ML estimates for possibly hypothetical materials (not calculations).

Q: What does ML-r2SCAN+rVV10 give for amorphous 88HfO<sub>2</sub>-12TiO<sub>2</sub> (mol%) (remark: a learned potential made the glass)?
A: The gravimetric density is 8.91 g/cm³.

Task: estimate the ML-r2SCAN+rVV10 result for amorphous 52B<sub>2</sub>O<sub>3</sub>-48Ga<sub>2</sub>O<sub>3</sub> (mol%) (remark: a learned potential made the glass).
Answer: gravimetric density 3.54 g/cm³

Task: estimate the ML-r2SCAN+rVV10 result for a-Pb<sub>36</sub>Te<sub>45</sub>Se<sub>19</sub> (remark: a learned potential made the glass).
Answer: gravimetric density 6.80 g/cm³

Task: estimate the ML-r2SCAN+rVV10 result for amorphous Al55N45 oxide (remark: a learned potential made the glass).
Answer: gravimetric density 3.23 g/cm³

Task: estimate the ML-r2SCAN+rVV10 result for amorphous 88.5TiO<sub>2</sub>-7.7La<sub>2</sub>O<sub>3</sub>-1.6Nb<sub>2</sub>O<sub>5</sub>-2.2ZrO<sub>2</sub> (mol%) (remark: a learned potential made the glass).
Answer: gravimetric density 4.44 g/cm³

Q: What does ML-r2SCAN+rVV10 give for a-As<sub>28</sub>In<sub>8</sub>Se<sub>64</sub> (remark: a learned potential made the glass)?
A: The gravimetric density is 4.63 g/cm³.

Task: estimate the ML-r2SCAN+rVV10 result for amorphous 54.1Al<sub>2</sub>O<sub>3</sub>-26.1B<sub>2</sub>O<sub>3</sub>-19.8TiO<sub>2</sub> (mol%) (remark: a learned potential made the glass).
Answer: gravimetric density 2.94 g/cm³

Q: What does ML-r2SCAN give for amorphous N64Ir36 (remark: a learned potential made the glass)?
A: The gravimetric density is 9.81 g/cm³.

Q: What does ML-r2SCAN+rVV10 give for amorphous 30.3SnO<sub>2</sub>-29.2GeO<sub>2</sub>-28.1ZnO-12.4In<sub>2</sub>O<sub>3</sub> (mol%) (remark: a learned potential made the glass)?
A: The gravimetric density is 5.91 g/cm³.

Task: estimate the ML-r2SCAN+rVV10 result for a-Ge<sub>49</sub>La<sub>5</sub>Te<sub>12</sub>Se<sub>34</sub> (remark: a learned potential made the glass).
Answer: gravimetric density 5.12 g/cm³

Task: estimate the ML-r2SCAN+rVV10 result for amorphous Ti28Nb28Zr24Al20 oxide (remark: a learned potential made the glass).
Answer: gravimetric density 4.45 g/cm³

Task: estimate the ML-r2SCAN+rVV10 result for amorphous 54.2HfO<sub>2</sub>-41.7SiO<sub>2</sub>-4.2B<sub>2</sub>O<sub>3</sub> (mol%) (remark: a learned potential made the glass).
Answer: gravimetric density 5.83 g/cm³

Task: estimate the ML-r2SCAN+rVV10 result for amorphous Ta76Zr24 oxide (remark: a learned potential made the glass).
Answer: gravimetric density 7.18 g/cm³

Task: estimate the ML-r2SCAN result for amorphous Zr61Si23N16 (remark: a learned potential made the glass).
Answer: gravimetric density 5.93 g/cm³

Q: What does ML-r2SCAN+rVV10 give for amorphous 55ZnO-17Ga<sub>2</sub>O<sub>3</sub>-15.2SnO<sub>2</sub>-12.9SiO<sub>2</sub> (mol%) (remark: a learned potential made the glass)?
A: The gravimetric density is 5.23 g/cm³.

Q: What does ML-r2SCAN+rVV10 give for amorphous Hf65Ge22Pd13 oxide (remark: a learned potential made the glass)?
A: The gravimetric density is 7.95 g/cm³.